Estimates from a network trained on simulations for materials that may not exist (not first-principles results).

With ML-r²SCAN, we obtain for orthorhombic Mg4Tl4Zn2TeO11 (Cmc21) a stiffness coefficient c12 of 48 GPa.

With ML-r²SCAN, we obtain for cubic NaAuBi (F-43m) a stiffness coefficient c12 of 40 GPa.

Calculations on hexagonal Co4SiTi2As (P-6m2) with ML-r²SCAN yield a stiffness coefficient c12 of 148 GPa.

Calculations on Sr2PAu3 (Pmm2) with ML-r²SCAN yield a stiffness coefficient c12 of 44 GPa.

Calculations on AgCd3(H2PO3)8·4H2O (P1) with ML-r2SCAN+rVV10 yield a stiffness coefficient c12 of 22 GPa.

With ML-r2SCAN+rVV10, we obtain for rhombohedral Hg4BiSb2 (R-3m) a stiffness coefficient c12 of 39 GPa.

Calculations on orthorhombic Sr3La9YMg2In3 (Pmm2) with ML-r²SCAN yield a stiffness coefficient c12 of 20 GPa.

Calculations on hexagonal CaMn6Sn6 (P6/mmm) with ML-r²SCAN yield a stiffness coefficient c12 of 26 GPa.

Calculations on monoclinic La2IrPdY4 (P21/m) with ML-r²SCAN yield a stiffness coefficient c12 of 36 GPa.

Calculations on orthorhombic Ta16AlCu7C8 (Cmcm) with ML-r²SCAN yield a stiffness coefficient c12 of 155 GPa.

With ML-r²SCAN, we obtain for monoclinic KNS2O4F2 (P21/c) a stiffness coefficient c12 of 9 GPa.

With ML-r²SCAN, we obtain for monoclinic MgSn2 (P2/c) a stiffness coefficient c12 of 36 GPa.